Properties predicted by machine learning for known or invented materials

Calculations on B on Ge's site in MgGeO3 in Pbca with ML-DD-RSH-CAM (remark: further charges may be stable) yield a transition level above valence band (0/-1) of 3.26 eV.

Calculations on interstitial H in BiI3 in P-31m with ML-HSE06 hybrid DFT (remark: further charges may be stable) yield a transition level above valence band (0/-1) of 1.86 eV.

With ML-r2SCAN with HSE06 band edges, we obtain for Si on Sb's site in Be2SbN3 in Cmc21 (remark: further charges may be stable) a transition level above valence band (0/-1) of 0.63 eV.

Calculations on zirconium incorporated on the scandium sublattice (Zr_Sc) in BiScTe3 in #160 with ML-r2SCAN+rVV10 with HSE06 band edges (remark: further charges may be stable) yield a transition level above valence band (0/-1) of 1.08 eV.

Calculations on iron incorporated on the iridium sublattice (Fe_Ir) in Tl2Co3Sn18Ir3F20 in #2 with ML-HSE06 hybrid DFT (remark: further charges may be stable) yield a transition level above valence band (0/-1) of 0.66 eV.

Calculations on H on Br's site in H7C10Br5O in P21 with ML-r2SCAN with HSE06 band edges (remark: further charges may be stable) yield a transition level above valence band (0/-1) of 3.20 eV.

Calculations on sulfur incorporated on the nitrogen sublattice (S_N) in Ba7GeN6 in #60 with ML-r2SCAN with HSE06 band edges (remark: further charges may be stable) yield a transition level above valence band (0/-1) of 1.87 eV.

With ML-HSE06 hybrid DFT, we obtain for nitrogen incorporated on the selenium sublattice (N_Se) in BiRhSe in #198 (remark: further charges may be stable) a transition level above valence band (0/-1) of 0.55 eV.

Calculations on interstitial H in Mg2MnO4 in P4122 with ML-DD-RSH-CAM (remark: further charges may be stable) yield a transition level above valence band (0/-1) of 4.85 eV.

Calculations on an oxygen vacancy defect (Vac_O) in NaErTi2O6 in #26 with ML-r2SCAN with HSE06 band edges (remark: further charges may be stable; 4f levels left out) yield a transition level above valence band (0/-1) of 4.10 eV.

Calculations on interstitial bromine (Br_i) in K3Bi2Br9 in #164 with ML-r2SCAN+rVV10 with HSE06 band edges (remark: further charges may be stable) yield a transition level above valence band (0/-1) of 1.18 eV.

With ML-r2SCAN+rVV10 with HSE06 band edges, we obtain for a potassium vacancy defect (Vac_K) in K2Sr2SnS4 in #2 (remark: further charges may be stable) a transition level above valence band (0/-1) of 0.60 eV.